a film of CuZn(110) on PtSi(111) was studied in ML-r²SCAN+rVV10 (remark: this method failed a lab check), where its work of interfacial separation per unit area equals 2.54 J/m^2.

Na2BaTiO4 (P2/c) was studied in ML-r²SCAN+U, with HSE06's ε∞, where its static ε$_{r}$ equals 10.7.

the OsCl$_{4}$ (110) surface (I4$_{1}$/amd) (from the bulk band edges) was studied in ML-r²SCAN+rVV10, where its ionization potential equals 6.67 eV.

Within ML-r²SCAN, La$_{8}$CuSi$_{2}$ (Imm2) is found to have an ω$_{p}$ of 1.85 eV.

C$_{16}$H$_{12}$CoN$_{8}$ (P$\bar{1}$) was studied in ML-r²SCAN+rVV10, where its electron effective mass m* equals 12.6 m₀.

CaAg2PuCl8 (P2/m) was studied in ML-r²SCAN+rVV10, where its m$_{h}$ equals 2.69 m₀.

Mg$_{4}$P$_{2}$O$_{9}$ (P$\bar{3}$c1) (for T = 300 K) was studied in ML-r²SCAN, where its isotopically pure lattice thermal conductivity equals 9.2 W/m-K.

Within ML-HSE06, the Dy$_{2}$Fe$_{2}$Y$_{2}$O$_{9}$ (201) surface (Pbam) (from the bulk band edges) (remark: 4f levels left out) is found to have an ionization potential of 6.38 eV.

C$_{26}$H$_{22}$Mg$_{4}$O$_{10}$F$_{2}$ (P$\bar{1}$) was studied in ML-r²SCAN+rVV10, where its m$_{h}$ equals 11.9 m₀.

Within ML-r²SCAN, Sr3InN3 (P63/m) is found to have a static ε$_{r}$ of 15.3.

Sr$_{2}$MgCl$_{6}$ (Cc) was studied in ML-r²SCAN+rVV10, where its predicted bandgap energy equals 5.91 eV.

Within ML-HSE06+SOC, the junction between Si$_{0.125}$Ge$_{0.875}$ and Si$_{0.71875}$Ge$_{0.25}$Sn$_{0.03125}$ grown on GaAs(110) (remark: this method failed a lab check) is found to have an electron barrier from Si$_{0.125}$Ge$_{0.875}$ into Si$_{0.71875}$Ge$_{0.25}$Sn$_{0.03125}$ of -0.25 eV.

Within ML-r²SCAN, Zn and Sn on each other's sites in ZnSnP$_{2}$ (I$\bar{4}$2d) (charge: 0) is found to have a total energy change on exchanging the positions of two nearby atoms of 0.84 eV.

Within ML-PBEsol, Au$_{3}$SrAg$_{4}$ (C2/m) is found to have a bulk modulus B of 91 GPa.

Si(110) [Fd$\bar{3}$m] covered by Sr$_{3}$V$_{2}$O$_{8}$(01$\bar{1}$2) [R$\bar{3}$m], coincidence cell 2 was studied in ML-r²SCAN+rVV10 (remark: this method failed a lab check), where its interface separation energy equals 1.30 J/m^2.

cubic Cu$_{3}$B$_{7}$O$_{13}$Cl was studied in ML-HSE06, where its predicted bandgap energy equals 3.53 eV.

Within an ML model of a dielectric-dependent hybrid+SOC, the junction between KNbO$_{3}$ and SrZrO$_{3}$ grown on Ba$_{0.5}$Pb$_{0.5}$TiO$_{3}$(001) (remark: this method failed a lab check) is found to have an electron barrier from KNbO$_{3}$ into SrZrO$_{3}$ of 2.58 eV.

A hydrogen interstitial in Ba$_{2}$SnAs$_{2}$ (P2$_{1}$/c) (under the most favorable growth conditions for the defect) was studied in ML-r²SCAN+rVV10 with HSE06 band edges (remark: further charges may be stable), where its midgap formation energy equals 1.16 eV.

Vacancy-mediated iron self-diffusion in α-Fe$_{2}$SiO$_{4}$ (ion charge: 2, path: the easiest) was studied in ML-r²SCAN on a learned potential's paths, where its barrier height for migration equals 0.79 eV.

Within ML-HSE06, SrCuGe$_{2}$O$_{6}$ (P2$_{1}$/c) is found to have an optical dielectric constant of 3.28.

Within ML-r²SCAN with HSE06 band edges, TaRh3 on c-BN(110) (remark: this method failed a lab check) is found to have an n-type Schottky barrier of 3.02 eV.

Within ML-r²SCAN+rVV10, P63/mmc Al5C3N(0001) on C2/m Nb2Se(001) (remark: this method failed a lab check) is found to have an interface separation energy of 0.86 J/m^2.

Within ML-r²SCAN, Ba7Sr10Bi15O22 (P2221) is found to have a shear modulus of elasticity of 24.1 GPa.

Within ML-r²SCAN+rVV10, CuGaO$_{2}$(01$\bar{1}$2) [R$\bar{3}$m] covered by SrTiO$_{3}$(100) [Pm$\bar{3}$m] (remark: this method failed a lab check) is found to have an interface separation energy of 1.50 J/m^2.